A fitted model's guesses (not first-principles results)

ML-r2SCAN run on Fe4AsP3(001) in No. 11 finished: E_ads(H) from r2SCAN = -0.37 eV
ML-r2SCAN run on Sr2Ni2ScIr3 in No. 36 finished: estimated E_gap = 0.00 eV
ML-r2SCAN+rVV10 run on amorphous Ag40In34Ge26 oxide (remark: a learned potential made the glass) finished: formation energy = -1.44 eV atom⁻¹
ML-r2SCAN run on KLiP2O6 in No. 14 finished: average electron effective mass = 0.57 m0
ML-r2SCAN+rVV10 run on amorphous Zr49Si33Hf18 oxide (remark: a learned potential made the glass) finished: formation energy = -3.42 eV atom⁻¹
ML-r2SCAN run on ScPd4Cu in No. 65 finished: plasma energy = 4.59 eV
ML-r2SCAN+rVV10 run on Na4Cd7In4HgTe14S2(010) in No. 9 finished: specific surface energy = 0.36 J m-2
ML-r2SCAN with HSE06 band edges run on Al3Zn3Hg3SbTe12 in No. 14, Te_i (remark: further charges may be stable) finished: E(1+/0) - E_VBM = 0.37 eV
ML-r2SCAN run on SrMgAuSi2 in No. 119 finished: estimated E_gap = 0.00 eV
ML-r2SCAN+rVV10 run on amorphous Si47La44Zr9 oxide (remark: a learned potential made the glass) finished: density (d) = 4.64 g/cc
ML-r2SCAN run on BaSO4(10-2) in No. 14 finished: IP = 6.84 eV
ML-r2SCAN+rVV10 run on amorphous Si44Al35Zr21 oxynitride with 24% N (remark: a learned potential made the glass) finished: density (d) = 3.44 g/cc